Machine-learning estimates, not calculations

surrogate r²SCAN+rVV10 run on film of Ga2S3 (010) [Cc] on CuSbS2 (001) [Pnma] finished: work of separation = 0.49 J/m²
surrogate r²SCAN+rVV10 run on film of Ta (110) [Im-3m] on ZnTe (110) [F-43m] (remark: this method failed a lab check: work of separation) finished: work of separation = 2.02 J/m²